Surrogate-model predictions

crystal & space group & system & method & remark & result \\
\hline
Si2N2O & - & Pt_int in the +2 charge state, orthorhombic & estimated HSE06 & - & hopping barrier for long-range diffusion 0.84 eV \\
monoclinic HfO2 & - & F replacing an O atom next to Nb on the Hf site & ML-predicted HSE06 & - & binding energy, neutral complex from neutral partners 1.45 eV \\
quartz-type GeO2 & - & Fe at a site normally held by Ge directly beside N at a site normally held by O & ML-estimated HSE06 & shallow levels aren't counted & 0/-1 transition level relative to the CBM (downward) 2.18 eV \\
zinc-blende GaAs & - & one Hf atom in place of a host Ga atom next to Ga substituting for As & ML-HSE06 & shallow levels aren't counted & 0/-1 level below the conduction band minimum 0.93 eV \\
monoclinic Ga2O3 & - & Mo_Ga substitutional defect in the first coordination shell of an extra Ga atom between lattice sites & surrogate HSE06 & shallow levels aren't counted & position of the +4/+3 level above the VBM 1.75 eV \\
diamond cubic Si & Fd-3m & interstitial C next to interstitial Fe & ML-estimated HSE06 & - & stabilization energy of the pair in C_i(0) + Fe_i(+1) → C_i–Fe_i(+1) 1.09 eV \\
zinc-blende InP & F-43m & As on In's site next to B on In's site & ML-predicted HSE06 & shallow levels aren't counted & +1/0 level below the conduction band minimum 0.5 eV \\
germanium & - & interstitial Lu with charge +3 & surrogate r2SCAN & - & migration barrier 1.36 eV \\
SiGe, ordered as zinc blende (the real alloy is random) & - & diffusing Co interstitials, q = +2 & ML-predicted HSE06 & - & rate-limiting migration barrier 0.64 eV \\
low quartz (SiO2) & - & Fe on Si's site next to interstitial H & ML-estimated HSE06 & - & binding energy (positive if they attract) (between neutral defects) 5.09 eV \\
TiO2 & - & interstitial Mo atoms in the +2 charge state, anatase & estimated r2SCAN & - & migration barrier 1.48 eV \\
monoclinic ZrO2 & - & complex of a Mn_Zr substitution and an O_i interstitial & surrogate HSE06 & shallow levels aren't counted & thermodynamic charge transition level (0/-1) from the valence band 1.92 eV \\
zinc-blende ZnSe & - & complex of substitutional Nb on the Zn sublattice and a K_i interstitial & ML-predicted HSE06 & - & energy lowering upon pairing, Nb_Zn(-1) + K_i(+1) → Nb_Zn–K_i(0) 0.58 eV \\
Al2O3 & C2/m & migration of interstitial Fe, θ-phase, charge +2 & ML-estimated HSE06 & - & migration enthalpy 0.51 eV \\
wurtzite ZnO & - & nearest-neighbour configuration of the Li interstitial and a single Cr interstitial & surrogate HSE06 & - & binding energy with pair and constituents neutral 0.27 eV \\
La2O3 & P-3m1 & Si interstitial in the +2 charge state, hexagonal & estimated HSE06 & - & hopping barrier for long-range diffusion 1.68 eV \\